Calculated results with some random noise added

approximate r2SCAN predicts that Pt$_\text{i}$ migration in rhombohedral YOF (neutral) has a 2D migration barrier in the (0 0 1) plane of 1.52 eV.
approximate HSE06 gives vacancy-assisted diffusion of substitutional lithium on zinc sites in zinc-blende ZnS (-3 charge state) (remark: The guest and the vacancy have formal charges of one sign, so they may repel, and be kept together only by the definition) a 3D migration energy barrier E$_{m}$ of 1.59 eV.
approximate r2SCAN predicts that Sn$_\text{i}$ migration in GaP (+2 charge state) has a 3D migration energy barrier E$_{m}$ of 1.72 eV.
approximate r2SCAN predicts that Ta$_\text{i}$ migration in tetragonal SnO (+2 charge state, unpaired electrons: 1) (remark: r2SCAN's barrier changed by +0.33 eV from the smaller supercell to the larger, so it may not be converged in the cell's size; In r2SCAN a form with the displaced host atom further from the guest, or the host further rearranged, lies up to 0.5 eV below the lowest compact form) has a 2D migration barrier in the (0 0 1) plane of 1.89 eV.
approximate r2SCAN gives Ti$_\text{i}$ migration in garnet Y$_{3}$Al$_{5}$O$_{12}$ (+4 charge state) (remark: In r2SCAN a form with the displaced host atom further from the guest, or the host further rearranged, lies up to 0.2 eV below the lowest compact form) a 3D migration energy barrier E$_{m}$ of 1.88 eV.
approximate HSE06 gives H$_\text{i}$ migration in Ge (+1 charge state) a 3D migration energy barrier E$_{m}$ of 0.74 eV.
approximate r2SCAN gives Cl$_\text{i}$ migration in bixbyite In$_{2}$O$_{3}$ (-1 charge state) a 3D migration energy barrier E$_{m}$ of 1.54 eV.
approximate r2SCAN gives As$_\text{i}$ migration in ZnSe (+1 charge state) a 3D migration energy barrier E$_{m}$ of 0.84 eV.
approximate r2SCAN predicts that Cr migration by the interstitial mechanism in MgO in Fm-3m (rock-salt, charge +3, unpaired electrons: 3) (remark: 1 of the search's elastic bands or relaxations gave no result, which could hide a lower path; In r2SCAN a form with the displaced host atom further from the guest, or the host further rearranged, lies up to 0.8 eV below the lowest compact form) has a 3D migration energy barrier E$_{m}$ of 1.84 eV.
approximate r2SCAN predicts that vacancy-assisted diffusion of substitutional cobalt on iridium sites in Ir has a 3D migration energy barrier E$_{m}$ of 1.92 eV.
approximate r2SCAN gives Na$_\text{i}$ migration in diamond-cubic C (+1 charge state) a 3D migration energy barrier E$_{m}$ of 1.68 eV.
approximate r2SCAN predicts that Zn migration by the vacancy mechanism in Ru in P63/mmc (hcp, on Ru's site, paired with a vacancy of Ru) has a 3D migration energy barrier E$_{m}$ of 2.65 eV.
approximate r2SCAN predicts that Ge$_\text{i}$ migration in bixbyite Y$_{2}$O$_{3}$ (neutral) has a 3D migration energy barrier E$_{m}$ of 0.86 eV.
approximate r2SCAN predicts that vacancy-assisted diffusion of substitutional scandium on titanium sites in rutile TiO$_{2}$ (-5 charge state) (remark: The guest and the vacancy have formal charges of one sign, so they may repel, and be kept together only by the definition) has a 3D migration energy barrier E$_{m}$ of 2.14 eV.
approximate r2SCAN predicts that vacancy-assisted diffusion of substitutional tin on titanium sites in hcp Ti has a 2D migration barrier in the (0 0 1) plane of 0.75 eV.
approximate HSE06 predicts that vacancy-assisted diffusion of substitutional antimony on silicon sites in Si (-1 charge state) has a 3D migration energy barrier E$_{m}$ of 1 eV.
approximate r2SCAN gives Cu$_\text{i}$ migration in α-quartz GeO$_{2}$ (+1 charge state) an E$_{mig}$ along [0 0 1] of 0.31 eV.
approximate r2SCAN predicts that Al$_\text{i}$ migration in α-quartz SiO$_{2}$ (+3 charge state) has an E$_{mig}$ along [0 0 1] of 0.15 eV.
approximate HSE06 gives vacancy-assisted diffusion of substitutional magnesium on boron sites in zinc-blende BAs (-4 charge state) (remark: The guest and the vacancy have formal charges of one sign, so they may repel, and be kept together only by the definition; The r2SCAN search in 216 sites also met a path whose top is at only about 3.3 eV; The program warned of excitonic_instability at the lowest form or on the highest hop, so an electronic state may not be the lowest; At the highest saddle the closed shell isn't the lowest electronic state; In r2SCAN a state with 2 unpaired electrons is lower at the lowest form or the saddle, and no path was calculated in it) a 3D migration energy barrier E$_{m}$ of 3.99 eV.
approximate r2SCAN gives Be$_\text{i}$ migration in zinc-blende BN (+2 charge state) a 3D migration energy barrier E$_{m}$ of 1.99 eV.
approximate HSE06 gives vacancy-assisted diffusion of substitutional iron on scandium sites in bixbyite Sc$_{2}$O$_{3}$ (-3 charge state, unpaired electrons: 5) a 3D migration energy barrier E$_{m}$ of 2.23 eV.
approximate r2SCAN gives Ar$_\text{i}$ migration in β-Si$_{3}$N$_{4}$ (neutral) an E$_{mig}$ along [0 0 1] of 0.25 eV.
approximate r2SCAN predicts that vacancy-assisted diffusion of substitutional oxygen on fluorine sites in orthorhombic YF$_{3}$ (neutral) has a 3D migration energy barrier E$_{m}$ of 0.84 eV.
approximate r2SCAN gives W migration by the interstitial mechanism in HfZrO4 in Pc (ordered ferroelectric, charge +2) an E$_{mig}$ along [0 0 1] of 2.91 eV.
approximate HSE06 predicts that Ti$_\text{i}$ migration in polar orthorhombic HfO$_{2}$ (+2 charge state, unpaired electrons: 2) (remark: r2SCAN's barrier changed by +0.40 eV from the smaller supercell to the larger, so it may not be converged in the cell's size; If the spin changes on the way, to 0 unpaired electrons, the barrier in r2SCAN could be as low as 2.57 eV) has an E$_{mig}$ along [0 0 1] of 2.92 eV.
approximate r2SCAN gives Ru$_\text{i}$ migration in 4H-SiC (neutral) a 2D migration barrier in the (0 0 1) plane of 1.52 eV.
approximate r2SCAN gives Ru$_\text{i}$ migration in cuprite Cu$_{2}$O (+1 charge state, unpaired electrons: 3) (remark: The search reached its limit of time before it had tried every likely hop, so a lower path is likelier than usual; The lowest form's or the saddle's largest moves, in the smaller cell and then in HSE06, add up to over 0.8 Å, so HSE06's value is less sure) a 3D migration energy barrier E$_{m}$ of 0.89 eV.
approximate r2SCAN predicts that Na$_\text{i}$ migration in zircon-type ZrSiO$_{4}$ (+1 charge state) has an E$_{mig}$ along [0 0 1] of 0.22 eV.
approximate r2SCAN predicts that Cl$_\text{i}$ migration in ZnTe (-1 charge state) has a 3D migration energy barrier E$_{m}$ of 0.91 eV.
approximate r2SCAN predicts that B migration by the interstitial mechanism in SnO2 in P42/mnm (rutile, charge +3) has an E$_{mig}$ along [0 0 1] of 0.39 eV.
approximate HSE06 gives Mo$_\text{i}$ migration in ZnO (+3 charge state, unpaired electrons: 3) (remark: In r2SCAN a form with the displaced host atom further from the guest, or the host further rearranged, lies up to 0.2 eV below the lowest compact form) a 2D migration barrier in the (0 0 1) plane of 1.42 eV.
approximate r2SCAN gives vacancy-assisted diffusion of substitutional silicon on copper sites in Cu a 3D migration energy barrier E$_{m}$ of 0.45 eV.